Machine-learning estimates, not calculations

formula & symmetry & system & functional & remark & result \\
\hline
wurtzite GaN & P63mc & Si_Ga-V_Ga complex & estimated HSE06 & shallow levels aren't counted & charge transition level (+1/0) below the conduction band minimum 2.24 eV \\
θ-Al2O3 & - & Li on Al's site next to Na on Al's site & surrogate HSE06 & shallow levels aren't counted & transition level below conduction band (0/-1) 5.04 eV \\
monoclinic HfO2 & - & nearest-neighbour pair of one Zr atom in place of a host Hf atom and an extra H atom between lattice sites & ML-estimated HSE06 & shallow levels aren't counted & ε(+1/-1) measured down from the conduction band edge 1.69 eV \\
tetragonal SrTiO3 & - & substitutional Cd on the Ti site immediately neighbouring substitutional Y on the Sr site & ML-HSE06 & shallow levels aren't counted & transition level below conduction band (+1/-1) 2.61 eV \\
wurtzite AlN & P63mc & Fe in place of one Al atom paired with Ti at an Al site & ML-predicted HSE06 & shallow levels aren't counted & -1/-2 thermodynamic level below the CBM 0.13 eV \\
wurtzite ZnO & - & nearest-neighbour configuration of the Br_O substitutional defect and substitutional Li on the Zn site & ML-predicted HSE06 & shallow levels aren't counted & charge transition level (+1/0) below the conduction band minimum 2.53 eV \\
monoclinic ZrO2 & - & Mg in place of one Zr atom paired with an extra, interstitial Be atom & ML-predicted HSE06 & shallow levels aren't counted & transition level below conduction band (0/-2) 0.36 eV \\
zinc-blende GaAs & F-43m & substitutional F on the As sublattice paired with La in place of one Ga atom & surrogate HSE06 & shallow levels aren't counted & CBM-referenced depth of ε(0/-2) 0.09 eV \\
sphalerite (ZnS) & - & C_S-Si_S pair & ML-HSE06 & shallow levels aren't counted & depth of the +2/+1 level below the CBM 2.88 eV \\
molybdenite (MoS2) & P63/mmc & complex of a P_S substitution and a Zn_Mo substitution & surrogate HSE06 & shallow levels aren't counted & transition level below conduction band (0/-1) 1.24 eV \\